Machine-learning estimates, not calculations

We ran ML-estimated r2SCAN+rVV10 on Mg$_{2}$V$_{2}$O$_{7}$(001) deposited on BaSe(100) and found that its work of separation W$_{sep}$ is 0.51 J/m^2.
We ran ML-estimated r2SCAN+rVV10 on Pt(100) deposited on Pt$_{2}$Si(100) and found that its work of separation W$_{sep}$ is 3.79 J/m^2.
When Pm-3m MgAg(110) on P-421c Pd4S(110) is calculated with ML-estimated r2SCAN+rVV10, the work of separation W$_{sep}$ is 3.21 J/m^2.
We ran ML-estimated r2SCAN+rVV10 on PdCu$_{3}$(110) deposited on Li$_{3}$N(10$\bar{1}$0) (remark: this method failed a lab check: work of separation) and found that its work of separation W$_{sep}$ is 1.91 J/m^2.